Approximate values from a learned model for possibly hypothetical materials (not calculations):

ML-r2SCAN+rVV10 run on B₆K₃SbSe₁₂ (space group P3̄, #147) finished: hole effective mass = 1.88 m_0
ML-r2SCAN run on nickel rhodium antimonide Ni₂RhSb (space group I4̄m2, #119) finished: rigidity modulus = 63 GPa